However they are worded, all statements below give machine-learned estimates of the named method's results, not calculations or measurements. Some random noise has been added.

According to ML-estimated HSE06, the binding energy for a complex of the Ge_Ga substitutional defect and substitutional N on the As site at nearest-neighbour separation in GaAs (remark: all defects neutral) equals 0.4 eV.
Applied to a complex of an added N atom on top of the layer and the C-on-Mo substitution at nearest-neighbour separation in monolayer MoS2, ML-estimated HSE06 gives the neutral-pair binding energy as 2.0 eV.
We report the ML-estimated HSE06 binding energy (cost of moving the two defects far apart, all species neutral) for a single Zn atom replacing Al with substitutional Ge on the Al site as its nearest neighbour in Al2O3 (R-3c) as 6.30 eV.
According to ML-estimated HSE06, the pair binding energy for the Bi_Si substitutional defect and Sr occupying one Si site on neighbouring sites in 3C-SiC (remark: all defects neutral) equals 1.6 eV.
The association energy (energy released on pairing, with all species neutral) that ML-estimated HSE06 assigns to zinc-blende GaAs containing the Si-on-As substitution and O occupying one As site as nearest neighbours is about 1.0 eV.
The predicted binding energy for the Bi-on-Si substitution and Mn substituting for Si side by side in Si3N4 (P63/m) (remark: all defects neutral), using ML-estimated HSE06, is 5.1 eV.
Our ML-estimated HSE06 estimate of the neutral-state binding energy for the Zn adatom with an added Fe atom on top of the layer as its nearest neighbour in monolayer MoSe2 is about 1.2 eV.
Question: For the nearest-neighbour configuration of one Cl atom in an interstitial position and one Si atom in place of a host N atom in GaN (remark: all defects neutral), what is the binding energy in ML-estimated HSE06? Answer: about 2.8 eV.
For orthorhombic Si2N2O with a single Pd atom replacing N sitting right next to the Mo interstitial, we find the ML-estimated HSE06 binding energy (neutral pair relative to its separate neutral parts, positive if bound) to be 4.2 eV.
Estimated defect binding energy (pair and separate parts all uncharged, positive means bound) for one Co atom in an interstitial position immediately neighbouring Ni at a site normally held by In in zinc-blende InP (ML-estimated HSE06): 0.9 eV.
System: a defect pair in Hf0.5Zr0.5O2 in hafnia's polar orthorhombic form, with Hf and Zr in alternate (001) planes with a single Si atom replacing Zr next to a vacancy on the Hf sublattice; functional: ML-estimated HSE06; defect-pair binding energy (all species neutral, positive for attraction): 0.58 eV.
If you need the pair binding energy for the Si_W substitutional defect as a nearest neighbour of substitutional N on the Se site in monolayer WSe2 (remark: all defects neutral), ML-estimated HSE06 gives about 0.8 eV.
Using ML-estimated HSE06, we find that the defect binding energy (pair and separate parts all uncharged, positive means bound) for SiO2 containing substitutional Sr on the Si site and the V_O defect as nearest neighbours is 6.9 eV.
In the ML-estimated HSE06 description of S occupying one O site immediately neighbouring Li substituting for Si in Si2N2O (Cmc21), the pair stabilization energy (energy saved by combining two neutral defects into a neutral complex) is about 2.3 eV.
The neutral-pair binding energy (positive when the pair is more stable than its separate neutral parts) obtained with ML-estimated HSE06 for a pair of adjacent defects in monolayer WSe2 comprising an adsorbed Ti atom and an adsorbed H atom is 1.5 eV.
ML-estimated HSE06 puts the pair binding strength (energy by which the neutral pair lies below its separate neutral constituents) for an extra Mn atom between lattice sites trapped at the V_Hf defect in monoclinic HfO2 at 9.3 eV.
